These calculated values have been blurred a little, so none is exact.

Note that the approximate r2SCAN segregation energy (from the interior of Al0.25Ga0.75As) for the Al<sub>0.25</sub>Ga<sub>0.75</sub>As/GaAs(001) heterojunction with an interfacial P_As defect (2D concentration of 1.56×10¹⁴ atoms per cm²) is -0.03 eV.
The table lists the approximate HSE06 segregation energy (from the interior of Al0.5Ga0.5As) for Be_Al or Be_Ga at the Al<sub>0.5</sub>Ga<sub>0.5</sub>As/GaAs(001) interface (2D concentration of 1.56×10¹⁴ atoms per cm²) as about -0.2 eV.
The entry for carbon substituted for germanium or silicon at the interface of Ge grown on Si(001) (2D concentration of 1.69×10¹⁴ atoms per cm²) records the approximate r2SCAN segregation energy (from the interior of Ge) as about -0.42 eV.
Evaluating the segregation energy (from the interior of Al0.25Ga0.75N) for the Al<sub>0.25</sub>Ga<sub>0.75</sub>N/GaN(0001) heterojunction with an interfacial Te_N defect (2D concentration of 2.85×10¹⁴ atoms per cm²) with approximate HSE06 gives about -0.2 eV.
Based on approximate HSE06, the segregation energy (from the interior of Ge) for Si<sub>0.5</sub>Ge<sub>0.5</sub> on Ge(001) with a substitutional Se impurity (Ge or Si site) at the interface (2D concentration of 1.55×10¹⁴ atoms per cm²) (remark: the alloy is an ordered stand-in) is estimated at -0.15 eV.
Within approximate HSE06, the segregation energy (from the interior of Si) for bismuth substituted for germanium or silicon at the interface of Ge grown on Si(001) (2D concentration of 1.69×10¹⁴ atoms per cm²) comes to 0.04 eV.
According to approximate HSE06, the segregation energy (from the interior of Ge) for interstitial Cl at the Ge/Si(110) interface (2D concentration of 1.59×10¹⁴ atoms per cm²) (remark: another sort of site lies lower) equals about 0.0 eV.
In approximate r2SCAN, the segregation energy (from the interior of Al0.5Ga0.5As) associated with Be in place of Al or Ga at the interface of Al0.5Ga0.5As on GaAs(001) (0.78×10¹⁴ per cm²) is about -0.24 eV.
